Crystal; Symmetry; System; Theory; Remark; Result
Os(0001) on a 4H-structured SiC(11−20) substrate; -; -; ML-r2SCAN+rVV10; this method failed a lab check; interfacial work of separation 3.54 J m⁻²
BaPd3Sb2; Imm2; -; ML-r²SCAN; -; formation enthalpy -0.74 eV/atom
body-centered cubic Mo; -; antimony dissolved at low concentration; ML-r²SCAN; -; ΔH_sol (elemental solute reference) 0.73 eV
monoclinic TaLaO4; P2/c; O vacancy; ML-HSE06; further charges may be stable; E(0/−) - E_VBM 5.07 eV
orthorhombic Ir6Gd5; Cmmm; (010) surface; ML-r²SCAN; -; surface energy per unit area 1.18 J m⁻²
N in Au at 550 K; -; -; ML-r²SCAN; -; grain boundary segregation free energy -0.34 eV
tetragonal RuNiCoSc2B; P4mm; (110) surface; ML-RPBE; -; RPBE-calculated nitrogen adsorption energy ΔE_N* -1.69 eV
orthorhombic AlCu2Rh3; Cmmm; -; ML-r²SCAN; -; predicted E_g 0.00 eV
triclinic SrSc2Se4O12; P-1; -; ML-r²SCAN; without LO-TO splitting; top zone-centre optical mode 886 cm^-1
Ta(100) (Im-3m) on a BaTiO3(100) (P4mm) substrate; -; -; ML-r2SCAN+rVV10 with HSE06 band edges; this method failed a lab check; Schottky barrier Φ_n 0.21 eV
junction between In0.875Al0.125As and In0.8125Al0.1875As grown on GaSb(001); -; -; ML-HSE06 + SOC; this method failed a lab check; E_c(In0.8125Al0.1875As) - E_c(In0.875Al0.125As) 0.08 eV
film of PtSb on GaN(10-10); -; -; ML-r²SCAN; -; γ_int 1.52 J m⁻²
amorphous Si54B46; -; -; ML-r²SCAN; a learned potential made the glass; density 4.12 g cm⁻³
1L-HfSe2 contacted by IrTe2; -; -; ML-r2SCAN+rVV10 with HSE06 band edges; this method failed a lab check; Schottky barrier Φ_n 0.30 eV
Pd with Ti in solid solution (600 K); -; -; ML-r²SCAN; -; grain boundary segregation free energy -0.02 eV
AuSn(10-11) (P63/mmc) grown on HfGeTe4(010) (Cmc21); -; -; ML-r2SCAN+rVV10; this method failed a lab check; interfacial work of separation 0.54 J m⁻²